| Crystal | Space group | Theory | Vibrational free energy at 1000 K [meV atom⁻¹] |
|---|---|---|---|
| Hf2C | P-31m | ML-DFT (r2SCAN) | -313 |
| KNa16Nb3SN8O2 | R-3 | ML-DFT (r2SCAN) | -305 |